Approximate values: calculated results with some random noise added.

The short answer is that the approximate DFT (r2SCAN) transition level above valence band (0/-1) for a N-for-S substitution next to a N-for-S substitution in 2H-WS2 (P6_3/mmc, hexagonal) (remark: N_S–N_S(-1) has its parts in two layers) is about 0.2 eV.
Going by approximate hybrid DFT (HSE06), the metastable transition level above valence band (0/-1) for Ga on Mg's site in MgO (Fm-3m) should be about 5.66 eV.
The approximate hybrid DFT (HSE06) value of the migration barrier (within the (0 0 1) plane) for migration of the Li interstitial in wurtzite BeO (P6_3mc, hexagonal, charge state +1) is 1.2 eV.
Based on approximate DFT (r2SCAN), the segregation energy at the deepest site for Nb in Ag at 450 K is estimated at -0.4 eV.
Checked the approximate DFT (r2SCAN) solute-vacancy binding energy (positive if they attract) for the Re–vacancy pair moving on the Ir sublattice in fcc Ir (Fm-3m, cubic) and got -0.1 eV.
